Estimated by a model fitted to DFT

[ML-predicted DFT-HSE06] o-HfO2 (space group Pca21, orthorhombic), In_Hf-S_O complex (remark: shallow levels aren't counted): E(+/−) - E_VBM = 2.17 eV
[ML-predicted DFT-HSE06] C (space group Fd-3m, cubic), Be_i-Co_i complex: binding energy Eb ((Be_i–Co_i)[+] from Be_i[0] + Co_i[+], isolated defects minus complex) = 1.06 eV
[estimated DFT-HSE06] hafnon (HfSiO4), Ti_Hf-W_Hf complex: binding energy Eb ((Ti_Hf–W_Hf)[5−] from Ti_Hf[2−] + W_Hf[3−], isolated defects minus complex) = -1.29 eV
[ML-estimated DFT-HSE06] 4H-SiC (space group P63mc), Ti on Si's site next to vanadium (V, which isn't a vacancy) on Si's site: binding energy Eb (neutral defects, isolated defects minus complex) = 0.21 eV
[surrogate DFT-HSE06] bixbyite In2O3, P_In-W_In complex: binding energy Eb (neutral defects, isolated defects minus complex) = 0.88 eV
[ML-estimated DFT-HSE06] rhombohedral YOF, migration of the Be_Y–V_Y pair, charge state -4: migration barrier = 2.32 eV
[estimated DFT-HSE06] tetragonal TiSrO3, K incorporated on the Ti sublattice paired with Li in an interstitial position: binding energy Eb (neutral defects, isolated defects minus complex) = 2.79 eV
[ML-predicted DFT-HSE06] beta-Ga2O3 (space group C2/m, monoclinic), In_Ga-Mo_Ga complex: binding energy Eb ((In_Ga–Mo_Ga)[2+] from In_Ga[0] + Mo_Ga[2+], isolated defects minus complex) = -0.03 eV
[ML-estimated DFT-HSE06] diamond cubic Si (space group Fd-3m, cubic), C_i-Cr_i complex (remark: shallow levels aren't counted): E_CBM - E(+/0) = 0.89 eV
[estimated DFT-HSE06] cubic Y2O3 (space group Ia-3), vacancy of Y next to interstitial Cl: binding energy Eb (Fermi level at the conduction band minimum, isolated defects minus complex) = -0.14 eV
[ML-DFT-HSE06] wurtzite GaN (space group P63mc), Nb on Ga's site next to a vacancy of Ga (remark: shallow levels aren't counted): E_CBM - E(+/0) = 2.2 eV
[ML-estimated DFT-HSE06] wurtzite BeO (space group P63mc), interstitial C next to interstitial H: binding energy Eb ((C_i–H_i)[+] from C_i[0] + H_i[+], isolated defects minus complex) = 2.06 eV
[estimated DFT-HSE06] monoclinic ZrO2 (space group P21/c, monoclinic), Ga_Zr-V_Zr complex (remark: shallow levels aren't counted): E(−/3−) - E_VBM = 2.08 eV
[ML-predicted DFT-HSE06] θ-Al2O3 (space group C2/m), interstitial Cu next to interstitial Mn (remark: shallow levels aren't counted): E(2+/+) - E_VBM = 3.77 eV
[ML-estimated DFT-HSE06] zinc blende InP (space group F-43m, cubic), B_In-Ga_P complex: binding energy Eb ((B_In–Ga_P)[4+] from B_In[0] + Ga_P[4+], isolated defects minus complex) = 0.95 eV
[surrogate DFT-HSE06] rutile SnO2 (space group P42/mnm, tetragonal), C_O-Zn_Sn complex: binding energy Eb ((C_O–Zn_Sn)[4+] from C_O[6+] + Zn_Sn[2−], isolated defects minus complex) = 5.39 eV